Estimates for ideal, clean interfaces

crystal	functional	remark	work of separation [J/m²]
Fddd TiSi2(111) on P63/m Ti3Se4(10-10)	ML-estimated r2SCAN+rVV10	-	1.5
TaP(001) [I4₁md] on a ScAlN₂(010) [Pmc2₁] [wurtzite (10-10)] substrate	ML-estimated r2SCAN+rVV10	this method failed a lab check: work of separation	2.9
TaB₂(101̄1) [P6/mmm] on a RhTe(101̄1) [P6₃/mmc] substrate	ML-estimated r2SCAN+rVV10	-	2.5
Pbam Ru5Si3(010) on P6/mmm YbSi2(10-11)	ML-estimated r2SCAN+rVV10	-	3.8